Neural-network predictions for known or invented materials:

Sr-terminated strontium hafnate (101)/rhenium(0001) interface; ML-r2SCAN+rVV10 with HSE06 band edges; Φ_Bn: 2.3 eV
YRh/4H-SiC(000-1) contact; ML-r2SCAN with HSE06 band edges (remark: this method failed a lab check); Φ_Bn: 1.9 eV